{"formula": "amorphous In8Se80Si12", "xc": "ML-r2SCAN+rVV10", "remark": "a learned potential made the glass", "formation energy [eV atom⁻¹]": -0.20}
{"formula": "amorphous Hf0.75Ti0.25O2", "xc": "ML-r2SCAN+rVV10", "remark": "a learned potential made the glass", "formation energy [eV atom⁻¹]": -3.64}
{"formula": "amorphous Al18Ni63W19", "xc": "ML-r²SCAN", "remark": "a learned potential made the glass", "formation energy [eV atom⁻¹]": -0.09}
{"formula": "amorphous Co83Nb13Y4", "xc": "ML-r²SCAN", "remark": "a learned potential made the glass", "formation energy [eV atom⁻¹]": 0.08}
{"formula": "amorphous In92Ni8 oxide", "xc": "ML-r2SCAN+rVV10", "remark": "a learned potential made the glass", "formation energy [eV atom⁻¹]": -1.76}
{"formula": "amorphous Ga0.38Sn0.28Zn0.2In0.14O1.54", "xc": "ML-r2SCAN+rVV10", "remark": "a learned potential made the glass", "formation energy [eV atom⁻¹]": -1.82}
{"formula": "amorphous Ga83Sn17 oxide", "xc": "ML-r2SCAN+rVV10", "remark": "a learned potential made the glass", "formation energy [eV atom⁻¹]": -1.95}
{"formula": "amorphous Sn0.38Ga0.22Zn0.2Hf0.2O1.69", "xc": "ML-r2SCAN+rVV10", "remark": "a learned potential made the glass", "formation energy [eV atom⁻¹]": -2.20}